Q: What does ML-r2SCAN give for InRbGeCl6 [Pc, monoclinic]?
A: The formation energy from the elements is -1.43 eV atom⁻¹.